| compound | functional | free energy of segregation to grain boundaries [eV] |
|---|---|---|
| Cr in Mo at 600 K | ML-DFT (r2SCAN) | -0.40 |
| Ba in Cu at 850 K | ML-DFT (r2SCAN) | -2.26 |